Estimates, from a fitted model

# ML-estimated volume per atom [Å³]; ML-estimated coefficient of thermal expansion [10⁻⁶/K]; ML-estimated enthalpy of formation ΔH_f [eV/atom]; ML-estimated Debye characteristic temperature [K]; ML-estimated heat conductivity [W/mK]
TlH9C7NCl2 12.32, 29.2, -0.12, 192, 1.54
Sb$_2$RuO$_7$ 11.55, 4.8, -1.46, 511, 12.4
Na$_3$V$_3$SiPb$_3$O$_{14}$ 14.42, 16.8, -2.21, 305, 1.34
NbPOBr8 31.0, 29.5, -0.92, 124, 0.65
YTeF 23.8, 13.3, -2.85, 254, 3.49
GdIn(FeO$_3$)$_2$ 11.65, 9.2, -2.30, 469, 4.52
LiP$_2$SO$_7$ 13.12, 21.6, -2.15, 388, 2.53
Ge$_2$Si$_4$RuO$_4$F$_6$ 16.50, 17.0, -2.54, 278, 2.46
K2P3RuCl3O5 (P-1, #2) 20.5, 27.8, -1.84, 218, 1.56
hexagonal La$_3$RbGeS$_7$ (#173) 25.0, 13.4, -1.92, 260, 0.92
Rb$_2$MgO$_2$ 19.26, 20.6, -1.97, 275, 1.68
Sc$_2$EuFe$_4$Ir 16.59, 12.3, -0.29, 280, 9.4
HoO$_8$Ru$_2$Tm 11.83, 7.7, -2.32, 428, 2.93
KRb8B3F6 26.3, 31.7, -1.87, 196, 1.24
K$_2$ErCl$_5$ 29.2, 31.1, -2.47, 195, 1.16
NbH$_8$N$_2$F$_7$ 9.17, 29.3, -1.66, 324, 1.50
Na$_3$Sn$_3$As$_3$PbS$_{13}$ 24.5, 20.4, -0.58, 212, 0.65
CdH$_3$C$_5$Br$_2$Cl$_2$O 17.25, 24.8, -0.37, 168, 1.22
Pt2Br5F11 18.47, 28.6, -1.05, 157, 1.35
CsY$_{0.8}$Er$_{0.2}$Te$_3$O$_8$ 17.81, 16.7, -1.86, 240, 1.01
K3Sr3Re3Mo2O19 15.26, 15.0, -2.28, 298, 1.65
CuCd2BiO5 13.28, 10.8, -1.14, 308, 2.35
Ce$_3$Ni$_4$Sn$_{13}$ 22.5, 15.0, -0.48, 236, 16.7
Gd$_3$Co$_{29}$Ge$_4$B$_{10}$ 10.90, 10.9, -0.36, 446, 7.8